Provenance: each value below was estimated by a machine-learned model emulating the named method, and none was calculated or measured. Some random noise has been added.

For a system consisting of the W(110)/Mn5Si3-type Ti5Si3(10-10) interface with 12.5 atoms of Cl per square nanometre (remark: not checked against measurements), the estimated r²SCAN relaxed separation work (lower of the values for leaving the impurity on the film or on the substrate) is 1.9 J/m2.
The short answer is that the estimated r²SCAN segregation energy (best interface site versus semiconductor bulk, negative values favour pile-up) for Sc3Si5 on SiGe(100) with the Pd interstitial at the interface (remark: an idealized interface) is -1.6 eV.
Here the relaxed adhesion energy (work per area to split the interface, minimized over which surface keeps the impurity) for Al(111) on antifluorite-type Li2O(111) with 6.3 atoms/nm² of Cl trapped beneath the film (remark: this method failed a lab check: a work of adhesion's change between two substrates) is given by estimated r²SCAN+rVV10 as 0.6 J/m2.
The estimated r²SCAN number for the segregation energy (energy change on moving the dopant from inside the semiconductor to its most stable interface site) of substitutional Ge at the boundary between Si(110) and a film of Ta3Au (remark: an idealized interface) is -0.4 eV.
In estimated HSE, the association energy for neutral pair from neutral constituents (isolated defects minus complex) associated with the oxygen self-interstitial next to a vanadium-for-copper substitution in Cu2O (cuprous oxide) (Pn-3m, #224) is 2.72 eV.
In the estimated r²SCAN description of interstitial O where Al2O3 meets Si(100) (remark: an idealized interface; a learned potential made the glass), the interfacial dopant segregation energy is about 0.0 eV.
Note that the estimated r²SCAN+rVV10 interfacial work of separation (both surfaces relaxed, impurity retained by the one that binds it more strongly) for the Au(001)/scheelite-type CaWO4(001) junction incorporating Al at an areal density of 11.9 nm^-2 (remark: this method failed a lab check: a work of adhesion's change between two substrates) is about 0.8 J/m2.
Q: What is the estimated r²SCAN separation energy per unit area (after relaxation, impurity kept on the side that minimizes the energy) for Rh(001) on SiO2(0001) (quartz type) with Mg at 0.20 monolayer coverage between them (remark: not checked against measurements)? A: 0.5 J/m2.
For a system consisting of an interstitial S atom attached to a cluster of four B substituted next to a vacancy in diamond cubic Si, the estimated HSE interstitial trapping energy (energy before capture minus energy after, neutral charge states throughout) is 5.08 eV.
Density functional theory with estimated r²SCAN puts the dopant segregation energy for Co at an interstitial site placed at the WNi4-on-Ge(111) interface (remark: an idealized interface) at -1.7 eV.
For rock salt-type CaO(001) coated with Cu(111), with an amount of H equivalent to 0.60 ML at the boundary (remark: not checked against measurements), the estimated r²SCAN relaxed separation work (lower of the values for leaving the impurity on the film or on the substrate) is 0.6 J/m2.
Question: For a W vacancy paired with Pd replacing W in tungstenite (WS$_{2}$) (P6$_{3}$/mmc), what is the binding energy (positive if they attract) (between neutral defects) in estimated HSE? Answer: 0.4 eV.
For the interstitial binding energy (relative to the existing neutral cluster and a distant neutral interstitial, positive if bound) of the dopant-decorated vacancy TeV in elemental silicon (Si) with one Pd atom in an interstitial position attached, estimated HSE yields 3.4 eV.
Note that the estimated r²SCAN segregation energy (dopant energy at the best interface site minus that inside the semiconductor) for a substitutional Al atom where V3Ge meets Si(100) (remark: an idealized interface) is -1.4 eV.
For the cumulative binding energy for a dopant-vacancy complex of composition Sn2C2V in diamond cubic Si (Fd-3m) (remark: all defects neutral), the estimated HSE value is about 2.8 eV.
